Calculated results with some random noise added

* monoclinic HfO2, Y–F complex (Y_Hf–F_i): approximate HSE06 (remark: Y_Hf–F_i(+1) can rearrange into a lower defect; Y_Hf–F_i(+1) is lower with its parts further apart; the host may rearrange around Y_Hf–F_i(+1); a lower state of Y_Hf–F_i(+1) may be missing; Y_Hf–F_i(0) can rearrange into a lower defect; the host may rearrange around Y_Hf–F_i(0); Y_Hf–F_i can rearrange into a lower defect) charge-state transition level (+1/0) referenced to the VBM 0.42 eV